Formula	Symmetry	Method	Result
H1 Rh1 Se2	P4_2/mmc, No. 131	ML-HSE06	predicted band gap E_g 0.68 eV
InAs(100)–NbPd3 interface	-	ML-r2SCAN	interface energy E_int 0.54 J/m²